Estimates from a network trained on simulations for materials that may not exist (not simulated directly).

Task: estimate the ML-r²SCAN+rVV10 with HSE06 band edges result for the TiN(100)/single-layer ZrSe₂ junction (remark: this method failed a lab check).
Answer: n-type barrier height 0.18 eV

Q: What does ML-r²SCAN+rVV10 with HSE06 band edges give for the TiC(100)/single-layer ZrSe₂ junction (remark: this method failed a lab check)?
A: The n-type barrier height is 0.25 eV.